Machine-learning estimates, not calculations

1. P4/mbm Mo3B2(110) on Pm-3m MgPd(110): surrogate r2SCAN+rVV10 ideal work of separation (W_sep) 3.85 J m⁻²